Estimates for ideal, clean interfaces

At the estimated r2SCAN+rVV10 level, Fm-3m Cu(111) on Pm-3m KHgF3(100) (remark: this method failed a lab check: work of separation) shows a work of separation of 2.22 J/m². At the estimated r2SCAN+rVV10 level, body-centered tetragonal Pa (110) with a hexagonal Ru (10-10) overlayer shows a work of separation of 5.94 J/m². At the estimated r2SCAN+rVV10 level, NaCl-type LiI (100) with a body-centered cubic Ta (100) overlayer (remark: this method failed a lab check: work of separation) shows a work of separation of 0.72 J/m². According to estimated r2SCAN+rVV10, orthorhombic CaZrO3 (001) with a rhombohedral NaErS2 (10-14) overlayer has a work of separation of 0.86 J/m². According to estimated r2SCAN+rVV10, orthorhombic Hf3AlN (001) with a MgCu2-type YNi2 (111) overlayer has a work of separation of 3.01 J/m². At the estimated r2SCAN+rVV10 level, I41md TaAs(001) on P-3m1 MgBe2N2(0001) (remark: this method failed a lab check: work of separation) shows a work of separation of 0.43 J/m². At the estimated r2SCAN+rVV10 level, Fd-3m ScNi2(100) on Pm-3m YPd3(111) shows a work of separation of 3.38 J/m². According to estimated r2SCAN+rVV10, tetragonal AgInS2 (101) with a cubic FeNi3 (100) overlayer (remark: this method failed a lab check: work of separation) has a work of separation of 2.53 J/m². At the estimated r2SCAN+rVV10 level, orthorhombic NiSi (001) with a cubic PdCu3 (110) overlayer shows a work of separation of 3.53 J/m². According to estimated r2SCAN+rVV10, Cmcm ZrSi2(021) on Pm-3m TmTl(110) has a work of separation of 2.29 J/m². At the estimated r2SCAN+rVV10 level, rhombohedral PdCoO2 (01-15) with an A15 W (100) overlayer shows a work of separation of 4.51 J/m². At the estimated r2SCAN+rVV10 level, monoclinic CuAl (10-1) with a B2 TmTl (110) overlayer shows a work of separation of 2.24 J/m². According to estimated r2SCAN+rVV10, face-centered cubic Al (111) with a trigonal Ti2O (01-11) overlayer has a work of separation of 2.52 J/m². According to estimated r2SCAN+rVV10, cubic HfRu (110) with a tetragonal NbP (101) overlayer has a work of separation of 3.78 J/m². At the estimated r2SCAN+rVV10 level, orthorhombic WP2 (010) with a tetragonal NbRu (101) overlayer shows a work of separation of 3.18 J/m². According to estimated r2SCAN+rVV10, cubic GeTe (111) with an orthorhombic K2PtS2 (001) overlayer has a work of separation of 0.33 J/m².